Surrogate-model predictions for materials that may not exist (not first-principles results)

ML-r²SCAN run on ZnRh5In4 [P4/mmm] finished: lowest bulk plasmon energy = 13 eV